Machine-learning estimates, not calculations

{"formula": "cubic CdSe(100) covered by TaMoN(001)", "xc": "ML-r²SCAN+rVV10", "remark": "this method failed a lab check: work of separation", "ideal work of separation (W_sep) [J m⁻²]": 1.01}
{"formula": "Zr2InN(0001) covered by LaPb3(110)", "xc": "ML-r²SCAN+rVV10", "ideal work of separation (W_sep) [J m⁻²]": 2.48}
{"formula": "La(001) on TiSi(001) (FeB structure)", "xc": "ML-r²SCAN+rVV10", "remark": "this method has passed no lab check, and failed one on pairs that react", "separation work [J m⁻²]": 2.32}
{"formula": "Sm(0001) covered by TaTe2(20-1)", "xc": "ML-r²SCAN+rVV10", "ideal work of separation (W_sep) [J m⁻²]": 1.97}
{"formula": "Nb(110) coating on Mo-terminated Mo3Si(001)", "xc": "ML-r²SCAN+rVV10", "remark": "this method has passed no lab check, and failed one on pairs that react", "separation work [J m⁻²]": 4.31}
{"formula": "Y(0001) coating on B-terminated MgB2(0001)", "xc": "ML-r²SCAN+rVV10", "remark": "this method has passed no lab check, and failed one on pairs that react", "separation work [J m⁻²]": 5.03}
{"formula": "ZnV2O6(001) covered by hexagonal MoTe2(0001)", "xc": "ML-r²SCAN+rVV10", "ideal work of separation (W_sep) [J m⁻²]": 0.23}
{"formula": "Na2S(111) covered by TiTc(111)", "xc": "ML-r²SCAN+rVV10", "remark": "this method failed a lab check: work of separation", "ideal work of separation (W_sep) [J m⁻²]": 1.34}
{"formula": "B6O(01-12) covered by CoSn(10-10)", "xc": "ML-r²SCAN+rVV10", "remark": "this method failed a lab check: work of separation", "ideal work of separation (W_sep) [J m⁻²]": 2.81}
{"formula": "ZrGe2(021) covered by MoB(001)", "xc": "ML-r²SCAN+rVV10", "ideal work of separation (W_sep) [J m⁻²]": 2.48}
{"formula": "ferroelectric orthorhombic HfO2(100) covered by SrMoO4(001)", "xc": "ML-r²SCAN+rVV10", "ideal work of separation (W_sep) [J m⁻²]": 1.49}
{"formula": "ZrTe(10-10) covered by Cd(10-10)", "xc": "ML-r²SCAN+rVV10", "ideal work of separation (W_sep) [J m⁻²]": 0.61}
{"formula": "VRh3(100) covered by Pd4Se(110)", "xc": "ML-r²SCAN+rVV10", "ideal work of separation (W_sep) [J m⁻²]": 4.58}
{"formula": "Pt(110) covered by Pd4S(110)", "xc": "ML-r²SCAN+rVV10", "ideal work of separation (W_sep) [J m⁻²]": 3.57}
{"formula": "GeS(001) covered by Hf3Ge2(110)", "xc": "ML-r²SCAN+rVV10", "remark": "this method failed a lab check: work of separation", "ideal work of separation (W_sep) [J m⁻²]": 2.49}
{"formula": "In(101) covered by V3B2(110)", "xc": "ML-r²SCAN+rVV10", "ideal work of separation (W_sep) [J m⁻²]": 3.01}